Learned estimates of DFT results for real and hypothetical materials (not simulated directly).

We ran ML-r2SCAN with HSE06's shift on Si0.51Se0.39Ge0.1 glass (remark: a learned potential made the glass; this method failed a lab check) and found that its predicted Tauc bandgap Eg is 1.50 eV.

When Te0.77Al0.23 glass is calculated with ML-r2SCAN with HSE06's shift (remark: a learned potential made the glass; this method failed a lab check), the predicted Tauc bandgap Eg is 0.84 eV.

When gallium boron aluminum oxynitride glass (Ga0.68B0.26Al0.06O0.659N0.561) is calculated with ML-r2SCAN with HSE06's shift (remark: a learned potential made the glass; this method failed a lab check), the predicted Tauc bandgap Eg is 3.37 eV.

We ran ML-r2SCAN with HSE06's shift on hafnium yttrium gallium oxynitride glass (Hf0.82Y0.15Ga0.03O1.413N0.331) (remark: a learned potential made the glass; this method failed a lab check) and found that its predicted Tauc bandgap Eg is 3.96 eV.

When silicon lanthanum oxynitride glass (Si0.57La0.43O1.066N0.479) is calculated with ML-r2SCAN with HSE06's shift (remark: a learned potential made the glass; this method failed a lab check), the predicted Tauc bandgap Eg is 4.46 eV.

When amorphous Al51C26Te23 oxide is calculated with ML-r2SCAN with HSE06's shift (remark: a learned potential made the glass; this method failed a lab check), the predicted Tauc bandgap Eg is 4.34 eV.

We ran ML-r2SCAN with HSE06's shift on silicon aluminum barium boron oxynitride glass (Si0.7Al0.11Ba0.11B0.08O1.261N0.356) (remark: a learned potential made the glass; this method failed a lab check) and found that its predicted Tauc bandgap Eg is 5.59 eV.

When amorphous Co33La27Ba24Mo16 oxide is calculated with ML-r2SCAN with HSE06's shift (remark: a learned potential made the glass; this method failed a lab check), the predicted Tauc bandgap Eg is 3.98 eV.